Estimates only: a machine-learned model predicted what each named method would give, and no value below is a calculation or measurement. Some random noise has been added.

With estimated HSE06, the defect-defect binding energy for the 1NN complex of the Ti interstitial with interstitial Mo in Cu2O (remark: all defects neutral) is 0.92 eV.
Estimated HSE06 pair dissociation energy (energy needed to split the neutral pair into isolated neutral defects) for a complex of Ba occupying one B site and an interstitial Mn atom at nearest-neighbour separation in bulk hexagonal BN: 6.0 eV.
Estimated pair dissociation energy (energy needed to split the neutral pair into isolated neutral defects) for interstitial B directly beside the Co_i defect in ZrO2 (P21/c) (estimated HSE06): 0.8 eV.
This section concerns substitutional Fe on the Si site and F at a site normally held by O in adjacent positions in the HfSiO4 (I41/amd) lattice, whose defect binding energy (pair and separate parts all uncharged, positive means bound) in estimated HSE06 is 5.3 eV.
The estimated HSE06 prediction for the binding energy (separated minus paired, all defects neutral) of a defect pair in ZrO2 (P21/c) with the Bi_O substitutional defect next to one Mg atom in place of a host Zr atom is 3.76 eV.
Checked the estimated HSE06 pair dissociation energy (energy needed to split the neutral pair into isolated neutral defects) for the Cr interstitial immediately neighbouring Te occupying one As site in BAs and got 0.2 eV.
For H at a site normally held by S adjacent to the Ni adatom in monolayer WS2, the binding energy (cost of moving the two defects far apart, all species neutral) expected from estimated HSE06 is 2.0 eV.
What does estimated HSE06 give for the defect-pair binding energy (all species neutral, positive for attraction) of wurtzite BeO containing the Mg_Be substitutional defect and the Cu-on-Be substitution as nearest neighbours? 0.8 eV.
[estimated HSE06] The neutral-state binding energy for the 1NN complex of the Cu_i defect with P occupying one As site in AlAs (F-43m) is 0.39 eV.
The pairwise binding energy for the nearest-neighbour configuration of the P_O substitutional defect and the Li_Al substitutional defect in Al2O3 (R-3c) (remark: all defects neutral), according to estimated HSE06, is 2.5 eV.
Modelling Ru on the Ga sublattice directly beside the Cr-on-Ga substitution in zinc-blende GaP with estimated HSE06, one finds that the neutral-pair binding energy (positive when the pair is more stable than its separate neutral parts) is 0.4 eV.
Question: For a defect pair in bulk 2H-MoS2 with the F_i defect next to substitutional Be on the Mo site, what is the binding energy (neutral pair relative to its separate neutral parts, positive if bound) in estimated HSE06? Answer: 1.06 eV.
